Machine-learning estimates, not calculations

Crystal & Space group & System & Theory & Association energy for C$_{\mathrm{Si}}^{0}$ + Li$_{\mathrm{i}}^{0}$ ⇌ (C$_{\mathrm{Si}}$-Li$_{\mathrm{i}}$)$^{0}$ (> 0 is attractive) [eV] \\
\hline
α-quartz silica & No. 154 & complex formed by carbon substituting for silicon and a lithium interstitial (C$_{\mathrm{Si}}$–Li$_{\mathrm{i}}$) & estimated HSE06 & 1.89 \\